BaSnO3/BaSn0.5Ge0.5O3 (substrate: Sr0.5Pb0.5HfO3(001)) | an ML model of a dielectric-dependent hybrid+SOC (remark: this method failed a lab check) | barrier height for holes going from BaSnO3 to BaSn0.5Ge0.5O3: -0.45 eV
(110) MgSrGe2O6 surface (Fm-3m, cubic) | ML-r²SCAN | surface energy σ: 1.13 J/m²
S0.54Li0.46 glass | ML-r²SCAN with HSE06's shift (remark: a learned potential made the glass; this method failed a lab check) | estimated Tauc optical gap: 2.95 eV
Ag (001) bonded to B2O3 (01−11) | ML-r²SCAN+rVV10 with HSE06 band edges | n-type barrier height: 2.72 eV
C14Cs15ClO (Pc, monoclinic) | ML-r²SCAN+rVV10 | estimated E_gap: 2.01 eV
Pt (111) [Fm-3m]/BaMg2P2 (0001) [P-3m1] interface | ML-r²SCAN+rVV10 with HSE06 band edges (remark: this method failed a lab check) | n-type barrier height: 0.46 eV
(14-50) SbB3O6 surface (R3, rhombohedral), from the bulk band edges | ML-HSE06 | ionization potential: 8.17 eV
amorphous B69Mo17Al14 oxide | ML-r²SCAN (remark: a learned potential made the glass) | total dielectric constant (electronic + ionic): 5.16
Ba2SiF8 (C2/m, monoclinic) | ML-r²SCAN | hole effective mass: 7.9 mₑ
Ca5Al2Sb6 (Pbam, orthorhombic), H_i center, growth conditions giving the lowest defect formation energy | ML-r²SCAN+rVV10 with HSE06 band edges (remark: further charges may be stable) | formation energy ΔE_f with the Fermi level at the center of the bandgap: 1.20 eV
monolayer PtS2 on Ir(110) | ML-r²SCAN+rVV10 | rigid work of separation: 2.30 J/m²
NiSb2/3C-SiC (001) | ML-r²SCAN | interface energy per unit area: 1.65 J/m²
monolayer PtTe2 on Nb2CS2 | ML-r²SCAN+rVV10 with HSE06 band edges (remark: this method failed a lab check) | n-type barrier height: 1.02 eV
4H-SiC covered by a-Zr0.5Ta0.5O1.22Sn0.52 | ML-r²SCAN with hybrid band edges (remark: a learned potential made the glass; this method failed a lab check) | electron barrier height: -0.19 eV
Cd2SnSiO6 (P21/c), neutral O vacancy, O-rich | ML-r²SCAN | formation energy E_f: 4.22 eV
Y2Mo2O7 (I4_1/a, tetragonal) | ML-r²SCAN+U | hole effective mass: 1.97 mₑ
BaY2O4 (barium yttrium oxide) (C2/m, monoclinic), Ba_Y center | ML-HSE06 (remark: further charges may be stable) | (+/0) charge transition level above the VBM: 0.40 eV
monolayer PtSe2 on Sn(101) | ML-r²SCAN+rVV10 | rigid work of separation: 0.48 J/m²
Hf3Si2/O-terminated diamond (111) | ML-r²SCAN with HSE06 band edges (remark: this method failed a lab check) | n-type barrier height: 3.19 eV
AgCoO2 (silver cobaltite) (P6_3/mmc, hexagonal) | ML-r²SCAN | high-frequency dielectric constant: 9.2
LaRu2/3C-SiC (001) | ML-r²SCAN | interface energy per unit area: 0.91 J/m²
ordered Sr1.75Ca5.25Pt (P4/mmm, tetragonal) | ML-r²SCAN+rVV10 | heat of formation: -0.28 eV per atom
SrY7Ag2GeSn6As3 (R3m, rhombohedral), neutral V_Y center, Y-rich conditions | ML-r²SCAN | formation energy E_f: 4.16 eV
NaMnBr3 (C2221) | ML-r²SCAN | bulk modulus K: 19.9 GPa